{"compound": "YMg6Al", "space_group": "P23", "method": "ML-r2SCAN+rVV10", "formation energy [eV/atom]": -0.06}
{"compound": "Ni₅Li", "space_group": "P4bm, tetragonal", "method": "ML-r²SCAN", "formation energy [eV/atom]": 0.05}